{"formula": "WSSe monolayer (S side down) on a Ti2CCl2 electrode", "xc": "ML-r²SCAN+rVV10", "work of separation without relaxation [J m⁻²]": 0.29}